Machine-learning estimates, not calculations

Formula	Symmetry	System	Functional	Result
2H-WS2	P63/mmc	P on W's site next to Sn on W's site	ML-HSE06	binding energy (positive if they attract) (between neutral defects) 0.18 eV
alpha-aluminium oxide	-	(Br_{O} + Si_{Al}) complex	ML-predicted HSE06	binding energy (positive if they attract) (Br_O(-1) + Si_Al(-3) → Br_O–Si_Al(-4)) 1.58 eV
magnesia	-	(N_{O} + Cr_{i}) complex	ML-estimated HSE06	binding energy (positive if they attract) (Fermi level at the valence band's top) -1.02 eV
2H-molybdenum(IV) sulfide	-	(As_{Mo} + Si_{Mo}) complex	ML-HSE06	binding energy (positive if they attract) (As_Mo(0) + Si_Mo(0) → As_Mo–Si_Mo(0)) 0.38 eV